Calculated results with some random noise added

crystal, symmetry, case, method, remark, result
monoclinic HfO2, #14, N_{i}-Nb_{Hf} complex, approximate HSE, Nb_Hf–N_i can rearrange into a lower defect, trap level Et − Ev (2+/0) 1.97 eV
AlN, -, V_{N}-Hf_{Al} complex, approximate HSE, -, trap level Et − Ev (−/2−) 4.84 eV